At the ML-r2SCAN+rVV10 with HSE06 band edges level, cubic Rb2O (100) grown on tetragonal CuAlSe2 (101) shows a valence band offset ΔEv (positive if lower in the substrate) of 1.45 eV.